Machine-learning estimates, not calculations

bulk 2H-MoS2, single Cl interstitial with an extra Na atom between lattice sites as its nearest neighbour
functional: ML-HSE06
binding energy evaluated at the valence band's top: -0.13 eV

rutile SnO2, first-neighbour pair formed by Mn at an interstitial site and the Mg_Sn substitutional defect
functional: ML-estimated HSE06
binding energy (positive if they attract) (Mg_Sn(-1) + Mn_i(+2) → Mg_Sn–Mn_i(+1)): 3.69 eV

monoclinic HfO2, Re interstitial in charge state +2
functional: ML-estimated r2SCAN
long-range migration barrier: 3.26 eV

bulk hexagonal BN, complex of Nb at a B site and P substituting for B
functional: ML-HSE06
fixed-charge binding energy (q = -1): 1.59 eV

crystalline InGaZnO4, with Ga and Zn ordered in rows, complex of a boron atom occupying a gallium site and a missing indium atom
functional: surrogate HSE06
complex binding energy for total charge +1: 0.76 eV

cubic diamond (C), one H atom in an interstitial position immediately neighbouring interstitial Be
functional: ML-estimated HSE06
remark: shallow levels aren't counted
ε(+1/0) above the valence band maximum: 2.42 eV

4H-SiC, Si monovacancy and the Bi-on-C substitution on neighbouring sites
functional: ML-estimated HSE06
remark: shallow levels aren't counted
location of ε(+2/+1) above the valence band edge: 0.3 eV

silicon, first-neighbour pair formed by interstitial Li and one Cu atom in an interstitial position
functional: surrogate HSE06
binding energy of the complex formed via Cu_i(0) + Li_i(+1) → Cu_i–Li_i(+1): 0.2 eV

α-Al2O3 [R-3c], Sc atom occupying an Al site next to Sc replacing an Al atom
functional: ML-HSE06
remark: shallow levels aren't counted
transition level above valence band (+1/0): 0.39 eV

wurtzite BeO [P63mc], Fe on Be's site next to Si on Be's site
functional: ML-estimated HSE06
remark: shallow levels aren't counted
ε(-2/-4) referenced to the valence band edge: 9.09 eV

β-Ga2O3, first-neighbour pair formed by Ti substituting for Ga and W substituting for Ga
functional: ML-HSE06
remark: shallow levels aren't counted
thermodynamic +4/+3 level above the valence band: 1.5 eV

Hf0.5Zr0.5O2 in hafnia's polar orthorhombic form, with Hf and Zr in alternate (001) planes, Mg on Zr's site next to interstitial N
functional: ML-estimated HSE06
Fermi-level-dependent binding energy at the host's own trapped hole's level: 0.32 eV

wurtzite AlN [P63mc], single W atom replacing Al paired with an interstitial H atom at nearest-neighbour distance
functional: ML-estimated HSE06
remark: shallow levels aren't counted
energy of the -1/-2 transition above the valence band top: 5.44 eV

tetragonal SrTiO3 [I4/mcm], one P atom in place of a host O atom and substitutional Ga on the Sr site side by side
functional: estimated HSE06
binding energy for all-neutral constituents: 2.35 eV

GaSb [F-43m], vacancy-mediated Na_Ga (V_Ga partner) [-3], zinc-blende
functional: ML-predicted r2SCAN
migration barrier: 2.03 eV

rock-salt MgO, Hf_Mg-V_Mg pair
functional: ML-predicted HSE06
pair binding energy (Hf_Mg(+1) + v_Mg(-2) → Hf_Mg–v_Mg(-1)): 1.17 eV

α-quartz SiO2, single O vacancy as a nearest neighbour of Na at a site normally held by Si
functional: ML-estimated HSE06
binding energy for Na_Si(-1) + v_O(0) → Na_Si–v_O(-1): 5.06 eV

HfSiO4 [I41/amd], substitutional nitrogen on the oxygen sublattice paired with interstitial potassium
functional: estimated HSE06
energy gain upon N_O(+5) + K_i(+1) → N_O–K_i(+6): -1.31 eV

alpha-GaN, Li interstitial next to the Ga_i defect
functional: ML-predicted HSE06
remark: shallow levels aren't counted
transition level above valence band (+2/0): 2.95 eV

β-Si3N4, Be replacing a Si atom next to Be on the Si site
functional: surrogate HSE06
remark: shallow levels aren't counted
+1/0 ionization level above the VBM: 0.12 eV

zinc-blende ZnTe, Sr interstitial in charge state +2
functional: surrogate r2SCAN
activation energy for migration: 1.3 eV

zinc-blende CdTe, 0 state of Se_Te bound to a nearest-neighbour Te vacancy
functional: surrogate HSE06
migration barrier: 1.73 eV